These calculated values have been blurred a little, so none is exact

## quartz (SiO2) in P3221, nearest-neighbor pair of a K interstitial and a Ga atom occupying a Si site
approximate HSE06 results
remark: the host may rearrange around Ga_Si–K_i(-2); some electrons of Ga_Si–K_i(-2) may be the host's own
E_C − ε(0/-2): 0.79 eV

## 2H-WSe2, nearest-neighbor pair of a H interstitial and a vacancy on the W site
approximate HSE06 results
binding energy (positive if they attract) (Fermi level at the valence band's top): 0.75 eV

## 3C-GaP, Mg substituting for Ga with a vacancy left by a missing Ga atom as its nearest neighbour
approximate HSE06 results
remark: Mg_Ga–v_Ga can rearrange into a lower defect; v_Ga can rearrange into a lower defect
binding energy of the complex formed via Mg_Ga(-1) + v_Ga(-3) → Mg_Ga–v_Ga(-4): -0.53 eV

## corundum (Al2O3), complex of carbon on the aluminum site and nitrogen at an oxygen site
approximate HSE06 results
equilibrium binding energy at mid-gap: 2.74 eV